Surrogate-model predictions

When Fm-3m TaN(100) on C2221 Y3TaO7(110) is calculated with estimated r2SCAN+rVV10 (remark: this method failed a lab check: work of separation), the interfacial work of separation is 2.02 J/m².